Estimates, from a fitted model

Columns: ML-estimated θ_D [K]; ML-estimated formation enthalpy [eV/atom]
Fe0.162Rh0.918Ge: 332, -0.49
Co2SnC: 390, 0.03
Ba2YIr5As4: 234, -0.79
Ta5AlGe2: 327, -0.38
KSr3O4: 397, -2.73
Cu5In3: 267, -0.02
cubic HfNbRhTa (space group Im-3m, #229): 246, -0.44
YFePO: 418, -2.13